Estimates, from a fitted model

Columns: ML-estimated high-frequency dielectric constant; ML-estimated volume per atom [Å³ per atom]; ML-estimated CTE [10⁻⁶ K⁻¹]; ML-estimated bulk modulus B [GPa]
Sn$_4$SeO$_3$: 9.3, 20.6, 17, 33.0
InCl3: 3.16, 26.5, 30, 13.4
barium lead nitride BaPbN$_2$ (R$\bar{3}$m, #166): 8.2, 19.49, 10, 75
RuFe4P12: 18.2, 13.51, 7.6, 159
Li2Ta2WO8: 4.68, 10.85, 10, 140
potassium hafnium molybdenum oxide K$_2$HfMo$_3$O$_{12}$: 3.41, 16.37, 20, 33.5
Cs3NaSiO4: 2.88, 20.3, 24, 37.6
Al$_{0.64}$In$_{0.13}$Ga$_{0.23}$P$_{0.02}$N$_{0.98}$: 4.63, 11.39, 4.3, 184
R-3m K0.01Li0.99ErSe2: 5.7, 23.0, 17, 44.9
silver sodium bromide Ag$_{0.8}$Na$_{0.2}$Br: 4.13, 25.7, 35, 30.7
Sr6Nb5Ga3O23: 4.10, 13.21, 10, 123
Rb3CaSb3F20: 1.87, 17.31, 29, 13.1
MgGeAs$_2$: 9.7, 24.3, 5.2, 63
Cs$_3$CF$_7$: 1.94, 20.4, 34, 19.2
silver palladium chloride Ag$_3$Pd$_2$Cl$_7$: 4.41, 23.2, 25, 24.7
scandium iodide ScI$_3$: 4.79, 38.3, 25, 13.9
Rb4Zn3F10: 2.16, 15.19, 18, 61
V$_2$MgH$_2$O$_7$: 3.40, 11.71, 12, 47.9
Cr$_2$BaB$_2$O$_7$: 3.48, 11.57, 8, 95
lithium chromium tin chloride Li$_5$CrSnCl$_{10}$: 3.28, 21.1, 29, 25.0
CuTiS3: 12.3, 18.28, 12, 55
SnBe$_2$GeP$_4$: 9.4, 18.55, 5.4, 86
Sn$_2$Zn$_6$Eu$_3$Na$_2$P$_8$: 11.0, 21.5, 14, 51
potassium gadolinium rhodium chloride K$_3$GdRh$_2$Cl$_{12}$: 3.28, 26.6, 29, 20.1
chalcopyrite ZnSiSb$_2$: 13.0, 27.0, 6.6, 59
MnBi0.44Sb1.56Te4: 29.1, 30.4, 16, 31.7
tantalum titanium sulfide Ta$_{0.13}$Ti$_{0.87}$S$_2$: 15.2, 19.22, 16, 48.5
copper indium aluminum telluride CuIn$_{0.2}$Al$_{0.8}$Te$_2$: 7.9, 27.5, 9, 51
magnesium gallium silver selenide Mg$_2$GaAgSe$_4$: 5.2, 25.2, 5.7, 53
ytterbium copper oxide Yb$_2$CuO$_4$ (I4/mmm, #139): 5.6, 11.86, 12, 143
Pb1.83Mg0.15Nb1.85O6.39: 5.7, 14.03, 7.4, 90
Li2CdTa1.9Nb0.1O7: 4.34, 11.29, 12, 126